Estimates for ideal, clean interfaces

ML-r²SCAN+rVV10 predicts that I4/mmm Cs2HgO2(110) on Fm-3m K2Te(110) has an interface separation energy of 0.4 J m⁻².
ML-r²SCAN+rVV10 gives B2 ErMg (110) on top of cubic BAs (110) (remark: this method failed a lab check: work of separation) an interface separation energy of 2.6 J m⁻².
ML-r²SCAN+rVV10 gives C40 NbGe₂ (0001) on top of hexagonal Cr₂AlC (0001) an interface separation energy of 5.1 J m⁻².
ML-r²SCAN+rVV10 gives P42/mnm MoO2(100) on P6222 NbGe2(10-10) an interface separation energy of 1.7 J m⁻².
ML-r²SCAN+rVV10 predicts that β-ThCl₄ (100) on top of cubic BaF₂ (111) has an interface separation energy of 0.2 J m⁻².
ML-r²SCAN+rVV10 gives tetragonal TiAl₃ (101) on top of hexagonal SrPd₅ (0001) an interface separation energy of 4.7 J m⁻².
ML-r²SCAN+rVV10 gives tetragonal YSi₂ (001) on top of orthorhombic V₃B₄ (001) an interface separation energy of 4 J m⁻².
ML-r²SCAN+rVV10 predicts that orthorhombic Bi₂SiO₅ (100) on top of orthorhombic antiperovskite Ba₃GeO (010) has an interface separation energy of 1.3 J m⁻².
ML-r²SCAN+rVV10 predicts that hexagonal SrAs (101̄0) on top of orthorhombic CaCl₂ (100) has an interface separation energy of 0.8 J m⁻².
ML-r²SCAN+rVV10 gives tetragonal Ba₃SiO₅ (001) on top of orthorhombic K₂S₃ (010) an interface separation energy of 1 J m⁻².
ML-r²SCAN+rVV10 predicts that Pd₂Si (112̄1) with a Mo (110) overlayer (remark: this method has passed no lab check, and failed one on pairs that react) has a work of interfacial separation per unit area of 4 J m⁻².
ML-r²SCAN+rVV10 predicts that hexagonal YGa₂ (112̄0) on top of trigonal Zr₅Te₆ (101̄0) has an interface separation energy of 1.6 J m⁻².
ML-r²SCAN+rVV10 gives hexagonal WC (112̄0) on top of cubic K₂PtCl₆ (100) (remark: this method failed a lab check: work of separation) an interface separation energy of 0.9 J m⁻².
ML-r²SCAN+rVV10 predicts that perovskite YScO₃ (100) on top of chalcopyrite MgGeP₂ (110) has an interface separation energy of 1.5 J m⁻².
ML-r²SCAN+rVV10 predicts that cubic LaPt₂ (111) on top of orthorhombic Al₂TiO₅ (010) (remark: this method failed a lab check: work of separation) has an interface separation energy of 1.5 J m⁻².
ML-r²SCAN+rVV10 predicts that ε-Cu₁₅Si₄ (100) on top of cubic RbBr (100) (remark: this method failed a lab check: work of separation) has an interface separation energy of 0.5 J m⁻².